# Predictions of a model fitted to DFT for real and hypothetical materials

[ML-r2SCAN+rVV10] orthorhombic Nb5B6(010) grown on rhombohedral InSe(0001) (remark: this method failed a lab check): W_sep = 2.06 J m-2
[ML-r2SCAN] La2Ga2Sn (space group P-42m): estimated electronic band gap = 0.00 eV
[ML-r2SCAN+rVV10] non-crystalline 64SiO2·23.6ZrO2·9.6La2O3·2.8B2O3 (remark: a learned potential made the glass): ΔEf = -3.23 eV/atom
[ML-r2SCAN+rVV10 with HSE06 band edges] cubic SrO(100) on top of tetragonal AlInP2(100) [zincblende (110)]: ΔEv (SrO relative to AlInP2) = -1.69 eV
[ML-r2SCAN+rVV10] amorphous Al82Hf18 oxynitride with 56% N (remark: a learned potential made the glass): ΔEf = -2.20 eV/atom
[ML-HSE06 on a learned potential's paths] Bi2Te2S (space group R-3m), S vacancy (V_S) diffusion, ion charge: -2, path: the easiest: migration energy ΔEm = 1.46 eV
[ML-r2SCAN] non-crystalline 75GeO2·25ZnO (remark: a learned potential made the glass): formation energy E_f = -2.05 eV/atom
[ML-r2SCAN+rVV10] Pnnm OsP2(010) on P42/m PtS(101) (remark: this method failed a lab check): W_sep = 1.88 J m-2
[ML-r2SCAN+rVV10] ordered Zn0.125Cd0.75Hg0.125S (space group I-42m), neutral S-site vacancy (V_S), S-rich: formation energy E_f = 2.20 eV
[ML-r2SCAN+rVV10 with HSE06 band edges] hexagonal Hf(10-11)/trigonal BaMg2P2(0001) interface (remark: this method failed a lab check): n-type Schottky barrier height = 0.08 eV
[ML-HSE06 on a learned potential's paths] ScAgPbS3 (space group Cmcm), Ag interstitial migration, ion charge: 1, path: the easiest: migration energy ΔEm = 0.32 eV
[ML-r2SCAN+rVV10] non-crystalline (In2O3)0.63(Bi2O3)0.37 (remark: a learned potential made the glass): modulus of elasticity in tension = 70 GPa
[ML-r2SCAN] HfLi2Se2S (space group C2/m): E_f = -1.61 eV/atom
[ML-r2SCAN+rVV10 with HSE06 band edges] NiAl(110)–InTaO4(−111) interface: n-type Schottky barrier height = 1.76 eV
[ML-r2SCAN] (100)-oriented Tl2Sb4O11 surface (space group C2/m): γ_surf = 0.61 J m-2
[ML-r2SCAN with hybrid band edges] amorphous Si0.8Hf0.2O1.22N0.52/single-layer MoS2 (remark: a learned potential made the glass; this method failed a lab check): conduction-band offset ΔEc (barrier for electrons) = 2.39 eV
[ML-r2SCAN] Eu6TeO12 (space group R-3) (remark: without LO-TO splitting): highest Γ-point phonon frequency = 667 cm⁻¹
[ML-r2SCAN with HSE06 band edges] ZrNi2Si2 on InAlAs2(110) (remark: this method failed a lab check): n-type Schottky barrier height = 0.50 eV
[ML-r2SCAN] (001)-oriented Nb3Zn surface (space group Immm): γ_surf = 2.01 J m-2
[ML-r2SCAN] Zr4Ag9SnAu5 (space group P63/mmc): estimated electronic band gap = 0.00 eV
[ML-r2SCAN] Mo2N (space group P63/mmc): estimated electronic band gap = 0.00 eV
[ML-r2SCAN+rVV10] Sc6SbSe5 (space group C2/m): E_f = -1.71 eV/atom
[ML-r2SCAN+rVV10 with HSE06 band edges] ordered BaMg4Te3.5Se2.5 (space group P31m), Se on the Mg site (Se_Mg), in the growth that favours it most (remark: further charges may be stable): E_form (EF at midgap) = 1.89 eV
[ML-r2SCAN with HSE06's shift] non-crystalline 41.8Sc2O3·51.1SiO2·7.1ZrO2 (remark: a learned potential made the glass; this method failed a lab check): estimated optical band gap (Tauc) = 5.74 eV